{"formula": "K₀.₅Na₀.₅Nb₀.₇₅Sb₀.₂₅O₃/NaTa₀.₅Sb₀.₅O₃ heterojunction, strained to GdScO₃ (001)", "xc": "an ML model of a dielectric-dependent hybrid + SOC", "remark": "this method failed a lab check", "hole barrier from the first layer into the second [eV]": 0.31}
{"formula": "monoclinic Sn₂O(SO₄)", "sg": "Cc", "xc": "ML-r²SCAN", "formation energy [eV/atom]": -1.46}
{"formula": "Cm AlGa3N4(010) [wurtzite (11-20)] on P-3m1 SrMg2As2(0001)", "xc": "ML-r2SCAN+rVV10", "remark": "this method failed a lab check", "work of separation [J/m²]": 1.41}
{"formula": "crystalline Nb₃ZrC₄ electrode on Al₂O₃, with 2 interfacial O atoms per nm²", "xc": "ML-r²SCAN", "remark": "a learned potential made the glass; this method failed a lab check", "effective work function [eV]": 3.95}
{"formula": "monolayer SnS2 on Au(100)", "xc": "ML-r2SCAN+rVV10 with HSE06 band edges", "remark": "this method failed a lab check", "electron barrier [eV]": 0.18}
{"formula": "NiO(100)/InN(112̄0)", "xc": "ML-r2SCAN+rVV10 with HSE06 band edges", "valence offset (film less substrate) [eV]": -0.39}
{"formula": "Cmcm SnSe(010) on P-4m2 AlGaAs2(100) [zincblende (110)]", "xc": "ML-r2SCAN+rVV10 with HSE06 band edges", "valence offset (film less substrate) [eV]": 0.29}
{"formula": "orthorhombic SrSiP₂", "sg": "P2₁2₁2₁", "case": "Sr vacancy migration, ion charge: 2, path: the easiest", "xc": "ML-r2SCAN on a learned potential's paths", "migration barrier [eV]": 0.85}
{"formula": "film of NiAl(110) on VN(001) (rock salt type)", "xc": "ML-r2SCAN+rVV10", "remark": "this method failed a lab check", "work of separation [J/m²]": 1.70}
{"formula": "tetragonal Au₂HgZn₂", "sg": "I4/mmm", "case": "(114) slab", "xc": "ML-RPBE", "adsorption energy of NH by RPBE [eV]": 1.08}
{"formula": "monoclinic K₂GaSi₈As₃P", "sg": "P2₁/c", "xc": "ML-r2SCAN+rVV10", "mean lattice thermal conductivity with one isotope of each element at 300 K by the Boltzmann equation in r2SCAN [W/(m K)]": 3.5}
{"formula": "MgAu(100) deposited on Sr₃P₂O₈(0001)", "xc": "ML-r2SCAN+rVV10 with HSE06 band edges", "remark": "this method failed a lab check", "electron barrier [eV]": 2.98}
{"formula": "rhombohedral La₃BiO₆", "sg": "R3̄", "xc": "ML-r²SCAN", "electronic permittivity by r2SCAN": 4.51}
{"formula": "film of Pd(001) on TaN(101̄0) (tungsten carbide structure)", "xc": "ML-r2SCAN+rVV10", "remark": "this method failed a lab check", "work of separation [J/m²]": 2.65}
{"formula": "cubic Ra₃P₂", "sg": "Ia3̄", "xc": "ML-HSE06", "electronic permittivity": 6.37}
{"formula": "rhombohedral LiMg₄SbTe₃", "sg": "R3m", "xc": "ML-r²SCAN", "mean electron effective mass [m_e]": 0.33}
{"formula": "Ru2Be2Ga", "sg": "P4/mbm", "xc": "ML-r²SCAN", "predicted band gap [eV]": 0.00}
{"formula": "Pnna GeAsSe(001) on C2/c MgGeO3(110)", "xc": "ML-r2SCAN+rVV10 with HSE06 band edges", "valence offset (film less substrate) [eV]": 1.81}
{"formula": "Au(110) deposited on CdBr₂(0001) [4H polytype]", "xc": "ML-r2SCAN+rVV10 with HSE06 band edges", "remark": "this method failed a lab check", "electron barrier [eV]": 0.40}
{"formula": "monoclinic Ca₁₀V₂SiO₁₄", "sg": "C2/c", "xc": "ML-r2SCAN+U and HSE06", "static dielectric constant": 12.3}
{"formula": "In₀.₂₅Ga₀.₇₅As₀.₇₅Sb₀.₂₅/In₀.₆₂₅Ga₀.₃₇₅As heterojunction, strained to InAs (001)", "xc": "ML-HSE06 + SOC", "remark": "this method failed a lab check", "hole barrier from the first layer into the second [eV]": 0.25}
{"formula": "trigonal MgTa₂O₆", "sg": "P3̄m1", "xc": "ML-HSE06", "formation energy [eV/atom]": -2.87}
{"formula": "hexagonal CaNbN₂", "sg": "P6₃/mmc", "case": "(101̄2) slab", "xc": "ML-r²SCAN", "surface energy [J/m2]": 1.39}
{"formula": "orthorhombic LaPtSi₂", "sg": "Cmcm", "xc": "ML-r²SCAN", "remark": "without LO-TO splitting", "highest zone-center phonon frequency [cm-1]": 378}